Rough figures, taken from calculations and perturbed at random.

The approximate r2SCAN with HSE06 band edges number for the ΦBp of TaNi2Ga in contact with AlGaN2(0001) (remark: this method failed its lab check) is about 3.0 eV.
Applied to C on Si's site next to interstitial F in diamond cubic Si (Fd-3m), approximate r2SCAN gives the metastable transition level ε(1+/0) measured from the VBM as 0.13 eV.
With approximate HSE06, the E_bind for Li_Ga (q = -1) + Si_Ga (q = +1) -> (Li_Ga–Si_Ga) (q = 0) (energy released on pairing) for the Si-Li pair (Si_Ga–Li_Ga) in beta-Ga2O3 is about 0.82 eV.
Note that the approximate HSE06 donor ionization energy (1+/0) for the vacancy-Ca pair (v_O–Ca_Al) in sapphire (Al2O3) is 4.14 eV.
The mean segregation energy ΔE_seg per point defect obtained with approximate r2SCAN (Ansatz, on a learned potential's structure, mesh ang: 32) for the molybdenum Σ11(332) boundary hosting sulfur in interstitial void no. 1 is -2.49 eV.
The approximate r2SCAN+rVV10 with HSE06 band edges result for the Ev(ZrS3) - Ev(BaTe) of a monoclinic ZrS3(001)/cubic BaTe(100) junction is about -1.75 eV.
The approximate dielectric-dependent hybrid + spin-orbit coupling functional places the Ev(β-AlGaO3) - Ev(β-Al0.75In0.25GaO3) for β-AlGaO3/β-Al0.75In0.25GaO3 on β-AlGaO3(−201) (remark: this method failed a lab check: barrier for holes) at about -0.30 eV.
In this work, the metastable transition level ε(3+/2+) measured from the VBM for the F-N pair (F_i–N_O) in m-ZrO2 (remark: N_O–F_i(+3) can rearrange into a lower defect; the host may rearrange around N_O–F_i(+3); N_O–F_i can rearrange into a lower defect) at the approximate PBE0 level is about 1.94 eV.
The approximate r2SCAN (Ansatz, on a learned potential's structure, mesh ang: 32) prediction for the mean segregation energy ΔE_seg per point defect of a (10-11) grain boundary in Ru with interstitial O at site 2 is about -1.01 eV.
With exchange and correlation described by approximate r2SCAN+rVV10, the Wad (unrelaxed) for monolayer MoS2 on Pb(110) is about 1.06 J/m2.
The approximate r2SCAN data give the vacancy formation energy for diffusion of Ti-site Co via Ti vacancies in Ti (P6_3/mmc, hcp) (remark: The search reached its limit of time before it had tried every likely hop, so a lower path is likelier than usual) as 2.1 eV.
For the Ev(In0.6875Al0.3125Sb) - Ev(InAs0.3125Sb0.6875) for an InAlSb (68.75% In)/InAsSb (68.75% Sb) heterostructure, strained to InAs0.3125Sb0.6875 (001) (remark: a layer has next to no gap), the approximate HSE06 + spin-orbit coupling value is 0.1 eV.
The approximate r2SCAN value of the vacancy formation energy for diffusion of Ta-site Ge via Ta vacancies in Ta (Im-3m, bcc) is 3.22 eV.
Using approximate HSE06, we find that the E_bind for neutral pair from neutral constituents (energy released on pairing) for the Y-Si pair (Y_Hf–Si_Hf) in HfO2 (Pca2_1) is 0.23 eV.
